Properties predicted by machine learning for materials that may not exist:

| formula | symmetry | case | functional | energy of formation [eV] |
|---|---|---|---|---|
| Cr2Po2Te2Ru | Pmc21, orthorhombic | V_Cr^0 center, in the chromium-rich limit | ML-DFT (r2SCAN) | 0.79 |
| Ca2TeSe | P63/mmc, hexagonal | V_Se^0 center, in the selenium-rich limit | ML-r2SCAN+rVV10 | 5.24 |
| CdMn2Ti3 | P4/mmm, tetragonal | V_Ti^0 center, in the titanium-rich limit | ML-DFT (r2SCAN) | 2.04 |
| Ag3Ca4Ge | R-3m, rhombohedral | V_Ge^0 center, in the germanium-rich limit | ML-DFT (r2SCAN) | 1.89 |
| RhMg2Ca | Cmcm, orthorhombic | V_Mg^0 center, in the magnesium-rich limit | ML-DFT (r2SCAN) | 1.54 |
| CoNiAs | P4/nmm, tetragonal | V_As^0 center, in the arsenic-rich limit | ML-DFT (r2SCAN) | 2.89 |
| OsPd3C4 | Fmm2, orthorhombic | V_C^0 center, in the carbon-rich limit | ML-DFT (r2SCAN) | 0.05 |
| Ti4BBi2 | I4/mcm | neutral Bi vacancy, Bi-rich | ML-DFT (r2SCAN) | 2.81 |
| Cs2InSnSbS5 | P21/m | neutral S vacancy, S-rich | ML-r2SCAN+rVV10 | 2.00 |
| Hf2Se3 | C2/m | neutral Se vacancy, Se-rich | ML-DFT (r2SCAN) | 3.96 |
| Al4NiMg | Pmma, orthorhombic | V_Ni^0 center, in the nickel-rich limit | ML-DFT (r2SCAN) | 2.09 |
| BeCr9GaB8 | P-4m2 | neutral B vacancy, B-rich | ML-DFT (r2SCAN) | 1.65 |
| Bi7AgTi9Li2 | P4mm, tetragonal | V_Bi^0 center, in the bismuth-rich limit | ML-r2SCAN+rVV10 | 2.27 |
| Al2RhFe | I4/mmm, tetragonal | V_Fe^0 center, in the iron-rich limit | ML-DFT (r2SCAN) | 0.31 |
| Zr2V3Si | P63/mmc | neutral V vacancy, V-rich | ML-DFT (r2SCAN) | 2.06 |
| PtNi9Ti2 | P4/mmm, tetragonal | V_Pt^0 center, in the platinum-rich limit | ML-DFT (r2SCAN) | 2.00 |
| BiSr4Li2AsS2 | Pmmn, orthorhombic | V_S^0 center, in the sulfur-rich limit | ML-r2SCAN+rVV10 | 5.37 |
| Al3AsP2 | Cmc21, orthorhombic | V_P^0 center, in the phosphorus-rich limit | ML-r2SCAN+rVV10 | 4.63 |
| Y6AlGa2B4Ru4 | Cm, monoclinic | V_Y^0 center, in the yttrium-rich limit | ML-DFT (r2SCAN) | 3.09 |
| Hf2Sr3O7 | Ccce, orthorhombic | V_O^0 center, in the oxygen-rich limit | ML-DFT (r2SCAN) | 6.85 |
| AuCa2 | Fm-3m | neutral Au vacancy, Au-rich | ML-DFT (r2SCAN) | 2.19 |
| Al7Ni5Sc | Imm2, orthorhombic | V_Ni^0 center, in the nickel-rich limit | ML-DFT (r2SCAN) | 1.77 |
| ZnCa4Se5 | R3m, rhombohedral | V_Ca^0 center, in the calcium-rich limit | ML-r2SCAN+rVV10 | 6.01 |
| BeSc2CO2 | I-43m | neutral C vacancy, C-rich | ML-DFT (r2SCAN) | 1.58 |